(10-1)-oriented BaY$_{5}$Se$_{6}$ surface [C2/m]
functional: ML-DFT-r2SCAN
work function Φ: 2.32 eV